Estimates for ideal, clean interfaces

At the ML-r²SCAN+rVV10 level, TaTe₄(100) (P4/mcc)/Pd₅B₂(201) (C2/c) shows a work of separation (WoS) of 1.54 J/m^2.